Output of a DFT surrogate for possibly hypothetical materials.

MgHf(BO3)2 (R-3), Sn on O's site
functional: ML-HSE06 hybrid DFT
remark: further charges may be stable
ε(0/-) − Ev: 4.71 eV

lapieite (CuNiS3Sb), F-on-S substitution (F(S))
functional: ML-DD-RSH-CAM
remark: further charges may be stable
ε(0/-) − Ev: 1.11 eV